Estimates for ideal, clean interfaces

surrogate r²SCAN+rVV10 run on P6_3mc CdSe(10-10)/Cmc2_1 Ag2GeS3(110) interface finished: interface separation energy = 0.5 J m⁻²
surrogate r²SCAN+rVV10 run on R-3m Sb(0001)/Pm-3m LaCd(100) interface finished: interface separation energy = 2 J m⁻²
surrogate r²SCAN+rVV10 run on Pm-3m ScPt3(100)/P6_3/mmc Lu(0001) interface finished: interface separation energy = 5.1 J m⁻²
surrogate r²SCAN+rVV10 run on MgF2(100) (rutile type)/Ta(110) interface (remark: this method failed a lab check: a work of adhesion's change between two substrates) finished: work of interfacial separation per unit area = 0.7 J m⁻²
surrogate r²SCAN+rVV10 run on Pm-3m TbMg(100)/P-42_1c Pd4Se(110) interface finished: interface separation energy = 4.1 J m⁻²
surrogate r²SCAN+rVV10 run on R-3m PdCoO2(0001)/Fm-3m Al(110) interface finished: interface separation energy = 4.9 J m⁻²
surrogate r²SCAN+rVV10 run on F-43m BeS(110)/Fm-3m BaS(100) interface finished: interface separation energy = 0.4 J m⁻²
surrogate r²SCAN+rVV10 run on I-42m Cu2CdSiTe4(001)/P2_12_12_1 BeO2H2(011) interface finished: interface separation energy = 0.3 J m⁻²
surrogate r²SCAN+rVV10 run on C2/m Nb2Se(100)/Fm-3m RbCl(100) interface (remark: this method failed a lab check: work of separation) finished: interface separation energy = 0.4 J m⁻²
surrogate r²SCAN+rVV10 run on P6/mmm SrPd5(0001) on Fm-3m Fe3Si(100) finished: interface separation energy = 4.5 J m⁻²
surrogate r²SCAN+rVV10 run on F-43m AlAs(110)/I-42d MgGeAs2(110) interface finished: interface separation energy = 1.7 J m⁻²
surrogate r²SCAN+rVV10 run on I-42d CdSnAs2(110)/P-4m2 AlInAs2(112) [zincblende (110)] interface finished: interface separation energy = 1.5 J m⁻²
surrogate r²SCAN+rVV10 run on I4/mcm V5Si3(110)/C2/m Pt3Si(10-1) interface finished: interface separation energy = 4.4 J m⁻²
surrogate r²SCAN+rVV10 run on Pm-3m ThRh3(100)/Fd-3m SrPd2(100) interface finished: interface separation energy = 3 J m⁻²
surrogate r²SCAN+rVV10 run on Fd-3m YNi2(111)/P-3m1 CaI2(0001) interface (remark: this method failed a lab check: work of separation) finished: interface separation energy = 0.5 J m⁻²
surrogate r²SCAN+rVV10 run on P6_3/mmc Ta4AlC3(0001)/Im-3 IrSb3(110) interface (remark: this method failed a lab check: work of separation) finished: interface separation energy = 3 J m⁻²